Machine-learning estimates, not calculations

Y2O3 (Ia-3), interstitial Co diffusion, bixbyite, charge 0
functional: ML-predicted r2SCAN
long-range migration barrier: 0.86 eV